Crystal, Space group, Case, Method, Remark, Result
Ir6SZn5, #71, -, ML-r2SCAN, -, plasma energy 4.97 eV
In3AuAgPtY3, #174, (21-30) surface, ML-r2SCAN, -, surface formation energy 1.28 J/m²
Pd2Ni18Ga3Al6Sr3, #143, -, ML-r2SCAN, -, plasma energy 2.87 eV
amorphous P0.7B0.24Zr0.06O1.942N0.192, -, -, ML-r2SCAN+rVV10, a learned potential made the glass, mass density 2.62 g/cm^3
Pt3GeB, #63, -, ML-r2SCAN, -, shear modulus 42.8 GPa
Zn4Pt3Cu, Im-3m, -, ML-r2SCAN, -, shear modulus 53 GPa
film of MgRh on Si(110), -, -, ML-r2SCAN with HSE06 band edges, this method failed a lab check, barrier height ΦBn 0.58 eV
TaSr2O5, #150, "(10-10) surface, from the bulk band edges", ML-r2SCAN, -, VBM depth below vacuum 5.20 eV
Cs2SrF4, Cmce, -, ML-r2SCAN+rVV10, -, CBM effective mass 0.49 m_0
La2VO8As, #119, -, ML-r2SCAN, -, "lattice contribution to the thermal conductivity at 300 K (directional average, single isotope per element, r2SCAN + BTE) 6.2 W/(m·K)"
TaZr2GaO8, #82, -, ML-r2SCAN, -, B0 223 GPa
Pd2MgNi2, P4/mbm, -, ML-PBEsol, -, B0 163 GPa
GeOs2SiS4, P1, "Si and Ge on each other's sites, charge: 0", ML-r2SCAN, -, energy required to interchange two atoms on nearby lattice sites 0.06 eV
Bi(0001) on NaCl(110) (rock salt structure), -, -, ML-r2SCAN+rVV10, this method failed a lab check, W_sep 0.23 J/m²
BaSiSnPtSe5, #2, "Y_Ba defect, optimal growth conditions for forming the defect", ML-r2SCAN+rVV10 with HSE06 band edges, further charges may be stable, formation energy ΔEf with the Fermi level at the center of the bandgap 1.38 eV
MgZnCu3Ni3, R-3m, -, ML-r2SCAN, -, ΔEf -0.07 eV atom⁻¹
stack of two Re3Se4Cl monolayers, -, -, ML-r2SCAN+rVV10, this method failed a lab check, work of separation W_sep 0.339 J/m²
β-zirconium chloronitride, -, Se_Cl defect, ML-r2SCAN+rVV10 with HSE06 band edges, further charges may be stable, (1-/0) defect level above the top of the valence band 0.81 eV
amorphous As11Si23Te66, -, -, an ML model of a learned potential, -, mass density 4.63 g/cm^3
Ga2LiRbBr8, #148, -, ML-r2SCAN+rVV10, -, hole effective mass 5.7 m_0
a-ZrO2–crystalline Cu interface, -, -, ML-r2SCAN, a learned potential made the glass; this method failed a lab check, effective work function of the metal on the dielectric 4.18 eV
Bi3Se4(0001)/Cu2GeSe3(010) Schottky contact, -, -, ML-r2SCAN+rVV10 with HSE06 band edges, this method failed a lab check, barrier height ΦBn 0.07 eV
CoSrLiF6, #14, -, ML-r2SCAN+U+rVV10, -, ΔEf -3.12 eV atom⁻¹
amorphous 87.6HfO2–12.4Ta2O5 (mol%), -, -, ML-r2SCAN+rVV10, a learned potential made the glass, formation energy E_f -3.57 eV atom⁻¹
film of WC on AlGaSb2(110), -, -, ML-r2SCAN with HSE06 band edges, this method failed a lab check, barrier height ΦBn 0.28 eV
Au(100) on top of CuFeO2(01-12), -, -, ML-r2SCAN+rVV10, this method failed a lab check, W_sep 1.18 J/m²
PdNi10CoHf7, #186, -, ML-r2SCAN, -, plasma energy 2.03 eV
GaGe2Si4As, #82, V_As defect, ML-r2SCAN with HSE06 band edges, further charges may be stable, (0/1+) defect level above the top of the valence band 0.31 eV
Ir4SrY2Ge3, #115, -, ML-r2SCAN, -, plasma energy 3.18 eV
Zn4TiMg, #47, (111) surface, ML-r2SCAN, -, F adsorption energy (r2SCAN) -2.03 eV
ScBiTeO6, #149, "V_O defect, optimal growth conditions for forming the defect", ML-r2SCAN with HSE06 band edges, further charges may be stable, formation energy ΔEf with the Fermi level at the center of the bandgap 1.48 eV
PtSn2 on GaN(10-10), -, -, ML-r2SCAN with HSE06 band edges, this method failed a lab check, barrier height ΦBn 1.15 eV